{"compound": "Ca3Rb4F10", "space_group": "I4/mmm", "system": "calcium-on-rubidium antisite defect (Ca_Rb)", "method": "ML-DD-RSH-CAM", "remark": "further charges may be stable", "(0/+1) CTL above the VBM [eV]": 8.97}
{"compound": "ZnHg3Te4", "space_group": "P-43m", "system": "Hg on Te's site", "method": "ML-r²SCAN+rVV10 with HSE06 band edges", "remark": "further charges may be stable", "(0/+1) CTL above the VBM [eV]": 0.42}
{"compound": "Mg2SiSe4", "space_group": "Pnma", "system": "silicon-on-magnesium antisite defect (Si_Mg)", "method": "ML-r²SCAN with HSE06 band edges", "remark": "further charges may be stable", "(0/+1) CTL above the VBM [eV]": 1.30}
{"compound": "SrCaO(O2)", "space_group": "P4/nmm", "system": "N on O's site", "method": "ML-r²SCAN with HSE06 band edges", "remark": "further charges may be stable", "(0/+1) CTL above the VBM [eV]": 1.63}
{"compound": "In2Sr3P4", "space_group": "Pnnm", "system": "lead at the indium position (Pb_In)", "method": "ML-DD-RSH-CAM", "remark": "further charges may be stable", "(0/+1) CTL above the VBM [eV]": 0.73}
{"compound": "magnesium tungsten oxide (MgWO4)", "space_group": "P2/c", "system": "scandium at the magnesium position (Sc_Mg)", "method": "ML-HSE06", "remark": "further charges may be stable", "(0/+1) CTL above the VBM [eV]": 4.13}
{"compound": "AgSe", "space_group": "P-1", "system": "selenium-on-silver antisite defect (Se_Ag)", "method": "ML-r²SCAN+rVV10 with HSE06 band edges", "remark": "further charges may be stable", "(0/+1) CTL above the VBM [eV]": 0.40}
{"compound": "VCu2CsS4", "space_group": "Ama2", "system": "vanadium-on-copper antisite defect", "method": "ML-HSE06", "remark": "further charges may be stable", "(0/+1) CTL above the VBM [eV]": 0.94}
{"compound": "Mg3SbN", "space_group": "P-3m1", "system": "N on Sb's site", "method": "ML-r²SCAN with HSE06 band edges", "remark": "further charges may be stable", "(0/+1) CTL above the VBM [eV]": 0.01}
{"compound": "AlCu5O4", "space_group": "C2", "system": "oxygen vacancy (V_O)", "method": "ML-r²SCAN with HSE06 band edges", "remark": "further charges may be stable", "(0/+1) CTL above the VBM [eV]": 0.42}
{"compound": "LaRbSiSe4", "space_group": "P21", "system": "hydrogen interstitial (H_i)", "method": "ML-HSE06", "remark": "further charges may be stable", "(0/+1) CTL above the VBM [eV]": 1.66}
{"compound": "PH4Gd(C2O4)(SO4)·H2O", "space_group": "P21/c", "system": "strontium at the oxygen position (Sr_O)", "method": "ML-HSE06", "remark": "further charges may be stable", "(0/+1) CTL above the VBM [eV]": 3.77}
{"compound": "Mg2SeS", "space_group": "P3m1", "system": "iodine at the sulfur position (I_S)", "method": "ML-r²SCAN with HSE06 band edges", "remark": "further charges may be stable", "(0/+1) CTL above the VBM [eV]": 3.68}
{"compound": "Al5Ga3N8", "space_group": "I-43m", "system": "nitrogen vacancy (V_N)", "method": "ML-DD-RSH-CAM", "remark": "further charges may be stable", "(0/+1) CTL above the VBM [eV]": 4.32}
{"compound": "GaInF6", "space_group": "P1", "system": "interstitial F", "method": "ML-r²SCAN with HSE06 band edges", "remark": "further charges may be stable", "(0/+1) CTL above the VBM [eV]": 1.47}
{"compound": "NpAc2K3Te6", "space_group": "C2/m", "system": "tellurium vacancy (V_Te)", "method": "ML-HSE06", "remark": "further charges may be stable", "(0/+1) CTL above the VBM [eV]": 1.84}
{"compound": "dolomite-type CaSnB2O6", "system": "lithium at the calcium position (Li_Ca)", "method": "ML-DD-RSH-CAM", "remark": "further charges may be stable", "(0/+1) CTL above the VBM [eV]": 1.18}
{"compound": "Al8SbAs7", "space_group": "F-43m", "system": "silicon at the aluminum position (Si_Al)", "method": "ML-HSE06", "remark": "further charges may be stable", "(0/+1) CTL above the VBM [eV]": 1.60}
{"compound": "MgHfN2", "space_group": "I41/amd", "system": "Si on N's site", "method": "ML-HSE06", "remark": "further charges may be stable", "(0/+1) CTL above the VBM [eV]": 1.22}
{"compound": "HfTiO4", "space_group": "P-1", "system": "interstitial H", "method": "ML-r²SCAN with HSE06 band edges", "remark": "further charges may be stable", "(0/+1) CTL above the VBM [eV]": 3.92}
{"compound": "germanium carbide (GeC)", "space_group": "P63mc", "system": "arsenic at the germanium position (As_Ge)", "method": "ML-HSE06", "remark": "further charges may be stable", "(0/+1) CTL above the VBM [eV]": 2.59}
{"compound": "yttrium niobate (YNbO4)", "space_group": "I41/a", "system": "zirconium at the yttrium position (Zr_Y)", "method": "ML-HSE06", "remark": "further charges may be stable", "(0/+1) CTL above the VBM [eV]": 4.48}
{"compound": "Bi6TeO12", "space_group": "R-3", "system": "nitrogen at the oxygen position (N_O)", "method": "ML-r²SCAN+rVV10 with HSE06 band edges", "remark": "further charges may be stable", "(0/+1) CTL above the VBM [eV]": 0.68}
{"compound": "AlCdCuTe3", "space_group": "Cm", "system": "silicon at the aluminum position (Si_Al)", "method": "ML-HSE06", "remark": "further charges may be stable", "(0/+1) CTL above the VBM [eV]": 0.92}
{"compound": "RaZn2N2O8", "space_group": "P21/c", "system": "radium-on-zinc antisite defect (Ra_Zn)", "method": "ML-DD-RSH-CAM", "remark": "further charges may be stable", "(0/+1) CTL above the VBM [eV]": 2.51}
{"compound": "ZnCd2Te3", "space_group": "Cc", "system": "iron at the zinc position (Fe_Zn)", "method": "ML-r²SCAN+rVV10 with HSE06 band edges", "remark": "further charges may be stable", "(0/+1) CTL above the VBM [eV]": 0.29}
{"compound": "SnZnCuAgTe4", "space_group": "I-4", "system": "strontium at the silver position (Sr_Ag)", "method": "ML-r²SCAN+rVV10 with HSE06 band edges", "remark": "further charges may be stable", "(0/+1) CTL above the VBM [eV]": 0.41}
{"compound": "Hf3SiO8", "space_group": "I-42m", "system": "niobium at the hafnium position (Nb_Hf)", "method": "ML-r²SCAN with HSE06 band edges", "remark": "further charges may be stable", "(0/+1) CTL above the VBM [eV]": 3.84}
{"compound": "Te2Se", "space_group": "P63mc", "system": "fluorine at the selenium position (F_Se)", "method": "ML-HSE06", "remark": "further charges may be stable", "(0/+1) CTL above the VBM [eV]": 0.78}
{"compound": "AlAsS4", "space_group": "P-42c", "system": "sulfur vacancy (V_S)", "method": "ML-HSE06", "remark": "further charges may be stable", "(0/+1) CTL above the VBM [eV]": 0.48}
{"compound": "Y2Se3", "space_group": "P21/m", "system": "Y on Se's site", "method": "ML-HSE06", "remark": "further charges may be stable", "(0/+1) CTL above the VBM [eV]": 1.85}
{"compound": "SnGeO4", "space_group": "Cmmm", "system": "interstitial H", "method": "ML-HSE06", "remark": "further charges may be stable", "(0/+1) CTL above the VBM [eV]": 2.98}